{"compound": "Ra6HfSe8", "space_group": "Fm-3m, no. 225", "method": "ML-r2SCAN meta-GGA", "remark": "without LO-TO splitting", "top optical phonon [cm⁻¹]": 168}
{"compound": "FePt(101) (P4/mmm) contact on GaN(11-20) (P63mc), fit 4", "method": "ML-r2SCAN+rVV10 with HSE06 band edges", "remark": "this method failed a lab check", "electron barrier [eV]": 1.30}